Estimated by a model fitted to DFT

With ML-predicted r2SCAN+rVV10, we obtain for YCu5(10-10) deposited on BaGeF6(11-20) (remark: this method failed a lab check: work of separation) a work of separation (WoS) of 0.7 J/m². Calculations on VIr3(110) deposited on CrSi2(10-10) with ML-predicted r2SCAN+rVV10 (remark: this method failed a lab check: work of separation) yield a work of separation (WoS) of 5.2 J/m². With ML-predicted r2SCAN+rVV10, we obtain for WB(001) deposited on InBr(110) (remark: this method failed a lab check: work of separation) a work of separation (WoS) of 0.9 J/m². With ML-predicted r2SCAN+rVV10, we obtain for TiAl(001) deposited on Zr3Ge(100) a work of separation (WoS) of 3.8 J/m². Calculations on Ta2B(101) deposited on NiB(010) with ML-predicted r2SCAN+rVV10 yield a work of separation (WoS) of 4.4 J/m². With ML-predicted r2SCAN+rVV10, we obtain for Pbam Y4C5(100) on Pbam Ru5Si3(110) a work of separation (WoS) of 2.6 J/m². With ML-predicted r2SCAN+rVV10, we obtain for SrPd5(10-10) deposited on YbHg(100) a work of separation (WoS) of 3.7 J/m². Calculations on Mg4Nb2O9(0001) deposited on tetragonal ZrO2(001) with ML-predicted r2SCAN+rVV10 yield a work of separation (WoS) of 1.2 J/m². Calculations on Pm-3m FeRh(110) on Cmcm NiB(010) with ML-predicted r2SCAN+rVV10 yield a work of separation (WoS) of 3.6 J/m². Calculations on Nb5B6(010) deposited on RbAlF4(001) with ML-predicted r2SCAN+rVV10 (remark: this method failed a lab check: work of separation) yield a work of separation (WoS) of 0.2 J/m². With ML-predicted r2SCAN+rVV10, we obtain for YGa2(10-11) deposited on NdGa2(0001) a work of separation (WoS) of 2.2 J/m². Calculations on P-3m1 SrMg2As2(10-11) on P212121 BeO2H2(101) with ML-predicted r2SCAN+rVV10 yield a work of separation (WoS) of 0.5 J/m².